Predictions of a model fitted to DFT for materials that may not exist:

ML-r2SCAN meta-GGA gives the (112) face of AuIn₂Sc in Cmcm a surface energy of 0.8 J/m2.
ML-r2SCAN meta-GGA gives the (101) face of BiCaO₆VZn in P2₁/m a surface energy of 0.7 J/m2.